{"formula": "Y₁₆As₁₅Pt", "sg": "No. 225", "case": "(111) surface", "xc": "ML-r²SCAN", "surface energy [J/m²]": 1.2}
{"formula": "CoMo2F9", "sg": "P-3m1", "case": "(02-21) surface", "xc": "ML-r²SCAN", "surface energy [J/m²]": 0.7}
{"formula": "YScPd", "sg": "Pnma", "case": "(100) surface", "xc": "ML-r²SCAN", "surface energy [J/m²]": 1.3}
{"formula": "Li2HgRuS4", "sg": "Pmn21", "case": "(010) surface", "xc": "ML-r2SCAN+rVV10", "surface energy [J/m²]": 0.4}
{"formula": "FeZr₇", "sg": "No. 71", "case": "(001) surface", "xc": "ML-r²SCAN", "surface energy [J/m²]": 1.7}
{"formula": "Zn₂Co₈Ga₃Al₂Si", "sg": "No. 160", "case": "(0001) surface", "xc": "ML-r²SCAN", "surface energy [J/m²]": 2.0}
{"formula": "Ta₂VAl", "sg": "No. 225", "case": "(111) surface", "xc": "ML-r2SCAN+rVV10", "surface energy [J/m²]": 2.8}
{"formula": "Mg₂Rh₄AlGe", "sg": "No. 123", "case": "(001) surface", "xc": "ML-r²SCAN", "surface energy [J/m²]": 2.1}
{"formula": "LaTaSn", "sg": "P4/nmm", "case": "(001) surface", "xc": "ML-r²SCAN", "surface energy [J/m²]": 0.5}
{"formula": "Be7Cd8ZnSi16P32", "sg": "I-4", "case": "(100) surface", "xc": "ML-r²SCAN", "surface energy [J/m²]": 1.0}
{"formula": "DyAl₇Ni₂Pd₃", "sg": "No. 12", "case": "(001) surface", "xc": "ML-r²SCAN", "surface energy [J/m²]": 1.6}
{"formula": "CdHgSe₂", "sg": "No. 122", "case": "(101) surface", "xc": "ML-r2SCAN+rVV10", "surface energy [J/m²]": 0.4}
{"formula": "PtSi₃O₈", "sg": "No. 65", "case": "(110) surface", "xc": "ML-r²SCAN", "surface energy [J/m²]": 1.5}
{"formula": "Li₄HgP₂", "sg": "No. 9", "case": "(100) surface", "xc": "ML-r²SCAN", "surface energy [J/m²]": 0.5}
{"formula": "Zr₄W₇O₂₈(CrO₄)", "sg": "No. 1", "case": "(011) surface", "xc": "ML-r²SCAN", "surface energy [J/m²]": 0.6}
{"formula": "Cd₂₄Zn₇RuO₃₂", "sg": "No. 8", "case": "(101̄) surface", "xc": "ML-r²SCAN", "surface energy [J/m²]": 0.8}
{"formula": "Nb₂RhIr₅", "sg": "No. 55", "case": "(110) surface", "xc": "ML-r²SCAN", "surface energy [J/m²]": 3.1}
{"formula": "TlGa₅(OH)₆F₁₂", "sg": "No. 2", "case": "(101̄) surface", "xc": "ML-r²SCAN", "surface energy [J/m²]": 0.6}
{"formula": "Tl₂Bi", "sg": "No. 164", "case": "(101̄1) surface", "xc": "ML-r²SCAN", "surface energy [J/m²]": 0.3}
{"formula": "ScCo₂Zn", "sg": "No. 225", "case": "(110) surface", "xc": "ML-r²SCAN", "surface energy [J/m²]": 1.6}
{"formula": "Zr3Al2Si", "sg": "C2/c", "case": "(110) surface", "xc": "ML-r²SCAN", "surface energy [J/m²]": 1.8}
{"formula": "LaAu₄Sn₆", "sg": "No. 121", "case": "(102) surface", "xc": "ML-r²SCAN", "surface energy [J/m²]": 0.6}
{"formula": "Y₂GeAs₃", "sg": "No. 115", "case": "(110) surface", "xc": "ML-r²SCAN", "surface energy [J/m²]": 0.8}
{"formula": "Cs₃AtO₄", "sg": "No. 44", "case": "(100) surface", "xc": "ML-r²SCAN", "surface energy [J/m²]": 0.2}